Predictions of a model fitted to DFT (not simulated directly):

- germanium (111) contacted by V3Sn: ML-r2SCAN with HSE06 band edges (remark: this method failed a lab check) n-type Schottky barrier 0.56 eV
- silicon (111) contacted by niobium monoxide, with segregated In: ML-r2SCAN with HSE06 band edges (remark: this method failed a lab check) n-type Schottky barrier 0.45 eV
- O-terminated diamond (111) contacted by dihafnium silicide: ML-r2SCAN with HSE06 band edges (remark: this method failed a lab check) n-type Schottky barrier 3.10 eV
- Pt7Cu on GaSb(110): ML-r2SCAN with HSE06 band edges (remark: this method failed a lab check) n-type Schottky barrier 0.40 eV
- silicon (001) contacted by Ag3In: ML-r2SCAN with HSE06 band edges (remark: this method failed a lab check) n-type Schottky barrier 0.63 eV
- La5Si3 on 6H-SiC(0001): ML-r2SCAN with HSE06 band edges (remark: this method failed a lab check) n-type Schottky barrier 0.83 eV
- Ga2AsSb (110) contacted by dimolybdenum boride: ML-r2SCAN with HSE06 band edges (remark: this method failed a lab check) n-type Schottky barrier 0.03 eV
- indium phosphide (001) contacted by TaPd2: ML-r2SCAN with HSE06 band edges (remark: this method failed a lab check) n-type Schottky barrier 0.39 eV
- SiGe (110) contacted by manganese monosilicide: ML-r2SCAN with HSE06 band edges (remark: this method failed a lab check) n-type Schottky barrier 0.64 eV
- germanium (110) contacted by Ni2In: ML-r2SCAN with HSE06 band edges (remark: this method failed a lab check) n-type Schottky barrier 0.59 eV
- silicon (110) contacted by tantalum diboride, with segregated Pt: ML-r2SCAN with HSE06 band edges (remark: this method failed a lab check) n-type Schottky barrier 0.60 eV
- SiGe (110) contacted by ErPt3: ML-r2SCAN with HSE06 band edges (remark: this method failed a lab check; 4f levels left out) n-type Schottky barrier 0.80 eV